the rhombohedral SiSeF8 (0001) surface (R3) was studied in ML-r2SCAN+rVV10, where its surface energy σ equals 0.14 J/m^2.